Surrogate-model predictions

formula & functional & remark & result \\
\hline
orthorhombic YFeO₃(100)/cubic ZnS(110) interface & estimated r2SCAN+rVV10 & - & work per unit area to separate the interface into two free surfaces 1.2 J/m^2 \\
tetragonal CrO₂(101)/orthorhombic SrCaGe(100) interface & estimated r2SCAN+rVV10 & this method failed a lab check: work of separation & work per unit area to separate the interface into two free surfaces 2.67 J/m^2 \\
hexagonal Pm(0001)/hexagonal TaB₂(0001) interface & estimated r2SCAN+rVV10 & - & work per unit area to separate the interface into two free surfaces 3.83 J/m^2 \\
SnSe(100) [Pnma]/trigonal ThCu₂P₂(0001) interface & estimated r2SCAN+rVV10 & - & work per unit area to separate the interface into two free surfaces 0.68 J/m^2 \\
orthorhombic TiB(101)/SiO₂(101) [I4̄2d] interface & estimated r2SCAN+rVV10 & this method failed a lab check: work of separation & work per unit area to separate the interface into two free surfaces 3.04 J/m^2 \\
cubic V(110)/tetragonal TeO₂(110) interface & estimated r2SCAN+rVV10 & this method failed a lab check: work of separation & work per unit area to separate the interface into two free surfaces 4.65 J/m^2 \\
hexagonal CdSe(101̄0)/trigonal BaMg₂As₂(101̄1) interface & estimated r2SCAN+rVV10 & - & work per unit area to separate the interface into two free surfaces 0.61 J/m^2 \\
cubic MgAg(111)/rhombohedral MoS₂(0001) interface & estimated r2SCAN+rVV10 & this method failed a lab check: work of separation & work per unit area to separate the interface into two free surfaces 0.88 J/m^2 \\
I4/mcm W5Si3(100) on Pnma Nb2C(100) & estimated r2SCAN+rVV10 & - & work per unit area to separate the interface into two free surfaces 3.31 J/m^2 \\
Cmcm ZrSi2(001) on Pna21 CdP2(100) & estimated r2SCAN+rVV10 & this method failed a lab check: work of separation & work per unit area to separate the interface into two free surfaces 1.04 J/m^2 \\
orthorhombic PtGe₂(110)/cubic GaN(110) interface & estimated r2SCAN+rVV10 & this method failed a lab check: work of separation & work per unit area to separate the interface into two free surfaces 1.54 J/m^2 \\
cubic Nb₃Pt(111)/rhombohedral Sb₂Te₃(0001) interface & estimated r2SCAN+rVV10 & this method failed a lab check: work of separation & work per unit area to separate the interface into two free surfaces 2.82 J/m^2 \\
ZrSi₂(001)/CuAu(101) interface & estimated r2SCAN+rVV10 & this method has passed no lab check, and failed one on pairs that react & reversible work per unit area to separate the interface into two free surfaces 2.59 J/m^2 \\
Fm-3m Co2MnAl(100) on Fm-3m VN(100) & estimated r2SCAN+rVV10 & - & work per unit area to separate the interface into two free surfaces 4.41 J/m^2 \\
tetragonal Cu₂ZnSnSe₄(100)/tetragonal AgLaOS(001) interface & estimated r2SCAN+rVV10 & - & work per unit area to separate the interface into two free surfaces 0.98 J/m^2 \\
cubic Rh(100)/hexagonal CoSn(202̄1) interface & estimated r2SCAN+rVV10 & - & work per unit area to separate the interface into two free surfaces 3.86 J/m^2 \\